A fitted model's guesses for possibly hypothetical materials.

Q: What does ML-r2SCAN with HSE06 band edges give for Zn on Se's site in MgZnSe2 [Pmc21] (remark: further charges may be stable)?
A: The transition level above valence band (0/-1) is 2.7 eV.